At the ML-r2SCAN with HSE06 band edges level, Ra$_\text{Se}$ in RaIn$_4$Se$_7$ in #15 (remark: further charges may be stable) shows a transition level above valence band (+1/0) of 1.6 eV.

At the ML-r2SCAN+rVV10 level, C$_{20}$H$_{18}$Te$_2$ in #11 shows a mean electron mass of 2.2 electron masses.

At the ML-r2SCAN with HSE06's shift level, melt-quenched amorphous titanium tungsten oxide (W/(Ti+W) = 0.17) (remark: a learned potential made the glass; this method failed a lab check) shows an estimated Tauc gap of 4.0 eV.

According to an ML model of a learned potential, amorphous Te57La43 oxide has a density of 5.2 g/cm³.

According to ML-r2SCAN+rVV10, MgSc$_6$Cd$_2$Te$_{12}$ in #115 has a bulk modulus of 48 GPa.

At the ML-r2SCAN+rVV10 level, melt-quenched amorphous Ge–Sb–Se (49 at.% Ge, 12 at.% Sb and 39 at.% Se) (remark: a learned potential made the glass) shows a Young's modulus of 34 GPa.

At the ML-DFT (r2SCAN) level, amorphous Ni55Si45 oxynitride with 7% N (remark: a learned potential made the glass) shows a static dielectric constant of 8.

According to ML-DFT (r2SCAN), CsNb$_{12}$C$_8$Si$_8$ in #164 has an estimated band gap of 0.0 eV.

According to ML-DFT (r2SCAN), FePdCd in P4/mmm has an estimated band gap of 0.0 eV.

According to ML-RPBE, a (102)-oriented surface of La$_2$SiO$_4$(CN$_2$) in #14 has an adsorption energy of CO by RPBE of -0.2 eV.

According to ML-r2SCAN+rVV10, Os(0001) on Hf-ended HfB2(0001) (aluminium diboride structure) (remark: this method failed a lab check) has a work of separation of 5.9 J/m².

At the ML-hybrid DFT (HSE06) level, ordered ZnSn$_{0.5}$Ge$_{0.5}$P$_2$ in #82 shows an electronic permittivity of 10.

According to ML-DFT (r2SCAN), PdTcO$_3$(11-20) surface in #167 has a work function of 5.3 eV.

At the ML-r2SCAN+rVV10 level, Nb2RuWSe8 in P-3, #147 shows a shear modulus of 30 GPa.

According to ML-DFT (r2SCAN), ordered Ba$_{0.5}$Ca$_{0.5}$HfO$_3$(001) surface in #107 (from the bulk band edges) has an ionization potential of 4.9 eV.

At the ML-r2SCAN and r2SCAN+rVV10 level, OsTe$_2$Cl$_2$ in #2 shows a static permittivity of 13.

At the ML-DFT (r2SCAN) level, LuMgScO$_4$ in #158 shows a mean electron mass of 1.2 electron masses.

At the ML-DFT (r2SCAN) level, Bi$_2$In$_4$O$_9$ in #18 shows a static permittivity of 21.

According to ML-DFT (r2SCAN), Nb3Sb on amorphous SiO2 (remark: a learned potential made the glass; this method failed a lab check) has an effective work function of 4.2 eV.

At the ML-r2SCAN with HSE06 band edges level, V$_\text{N}$ in C$_{20}$H$_{36}$N$_2$O$_4$ in #2 (remark: further charges may be stable) shows a transition level above valence band (0/-1) of 4.1 eV.

According to ML-DFT (r2SCAN), Sr2Ca5 in C2/c has a bulk modulus of 15 GPa.

At the ML-hybrid DFT (HSE06) level, In3Ga in Pmmm shows an estimated band gap of 0.0 eV.

According to ML-DFT (r2SCAN), TiHfGe in #216 has an estimated band gap of 0.0 eV.

According to ML-DFT (r2SCAN), Sr$_2$Ir$_4$SnAs$_3$ in #115 has an energy of formation of -0.6 eV per atom.

At the ML-DFT (r2SCAN) level, a dilute Se solute in body-centered cubic Ta shows a heat of solution from its element of 0.1 eV.

According to ML-r2SCAN+rVV10, Ag$_9$Tl$_3$Co$_4$ in #221 has an energy of formation of 0.2 eV per atom.

According to ML-DFT (r2SCAN), Nd2Ta2O7Cl2 in C2/m has an electronic permittivity of 4.5.

At the ML-r2SCAN+rVV10 level, Cu$_2$MgSiSeO$_3$(110) surface in #31 shows an ionization potential of 4.6 eV.

At the ML-r2SCAN+rVV10 level, melt-quenched amorphous La–C–N–H (28 at.% La, 49 at.% C, 11 at.% N and 12 at.% H, 2.221 g/cc) (remark: a learned potential made the glass) shows a Young's modulus of 97 GPa.

At the ML-r2SCAN+rVV10 level, ML MoSe$_2$ supported on Ta$_2$Se shows a unrelaxed work of separation of 0.3 J/m².

According to ML-r2SCAN+rVV10, Sr$_{12}$Y$_3$TlAg$_2$N$_4$ in #164 has an energy of formation of -0.6 eV per atom.

At the ML-r2SCAN+rVV10 level, the orthorhombic Cu$_3$AsS$_4$(010)/SiO$_2$(110) (I-42d) interface (remark: this method failed a lab check) shows a work of separation of 1.0 J/m².